Output of a DFT surrogate

When CaMnTiP$_3$O$_{12}$ (No. 9) is calculated with ML-r2SCAN+U, the n-type DOS effective mass is 2.00 m₀.

When In$_2$AgLiS$_4$ (No. 82) is calculated with ML-DFT (r2SCAN), the n-type DOS effective mass is 0.226 m₀.

When MgPdF$_6$ (No. 148) is calculated with ML-DFT (r2SCAN), the n-type DOS effective mass is 15.7 m₀.

We ran ML-DFT (r2SCAN) on SrRb2GeF8 (P2/m) and found that its n-type DOS effective mass is 0.65 m₀.

We ran ML-r2SCAN+rVV10 on ThCuCsSeS$_2$ (No. 63) and found that its n-type DOS effective mass is 1.38 m₀.

When FeGa$_2$Ba$_2$I$_2$F$_{11}$ (No. 8) is calculated with ML-r2SCAN+rVV10, the n-type DOS effective mass is 28 m₀.

We ran ML-r2SCAN+U on Fe$_3$Mn$_3$Se$_2$O$_{16}$ (No. 1) and found that its n-type DOS effective mass is 2.43 m₀.

When InMgO$_2$ (No. 2) is calculated with ML-DFT (r2SCAN), the n-type DOS effective mass is 0.49 m₀.

We ran ML-DFT (r2SCAN) on Li3BaP2 (C2/m) and found that its n-type DOS effective mass is 1.27 m₀.

We ran ML-r2SCAN+rVV10 on Nb$_3$Al$_5$O$_{15}$ (No. 30) and found that its n-type DOS effective mass is 4.2 m₀.

When RbLiUSe3 (Cmcm) is calculated with ML-r2SCAN+rVV10, the n-type DOS effective mass is 6.0 m₀.

When SiGeSe$_3$ (No. 148) is calculated with ML-r2SCAN+rVV10, the n-type DOS effective mass is 1.41 m₀.

We ran ML-r2SCAN+rVV10 on C$_{24}$H$_{40}$N$_2$O$_4$ (No. 2) and found that its n-type DOS effective mass is 8.5 m₀.

We ran ML-r2SCAN+rVV10 on CdAgRbTe$_2$ (No. 119) and found that its n-type DOS effective mass is 0.163 m₀.

When BrK₁₄NS₂Se₁₁ (P1̄, no. 2) is calculated with ML-r2SCAN+rVV10, the n-type DOS effective mass is 1.41 m₀.

When BiTlGeS$_3$ (No. 11) is calculated with ML-r2SCAN+rVV10, the n-type DOS effective mass is 0.61 m₀.

We ran ML-DFT (r2SCAN) on HgZr(BO₃)₂ (R3̄) and found that its n-type DOS effective mass is 0.73 m₀.

When Au$_3$YF$_{12}$ (No. 167) is calculated with ML-DFT (r2SCAN), the n-type DOS effective mass is 10.0 m₀.

We ran ML-r2SCAN+U on VNb$_3$Mn$_2$O$_{12}$ (No. 7) and found that its n-type DOS effective mass is 7.2 m₀.

We ran ML-r2SCAN+U+rVV10 on ScS2O6 (R3) and found that its n-type DOS effective mass is 10.7 m₀.

We ran ML-DFT (r2SCAN) on Hf$_2$CuNaF$_{11}$ (No. 2) and found that its n-type DOS effective mass is 15.9 m₀.

We ran ML-r2SCAN+rVV10 on TlYSeO$_3$I$_2$ (No. 14) and found that its n-type DOS effective mass is 3.3 m₀.

We ran ML-r2SCAN+rVV10 on Sr$_2$PoBr$_2$ (No. 164) and found that its n-type DOS effective mass is 0.58 m₀.

We ran ML-DFT (r2SCAN) on MgCePa₂O₈ (I4̄m2) and found that its n-type DOS effective mass is 22.5 m₀.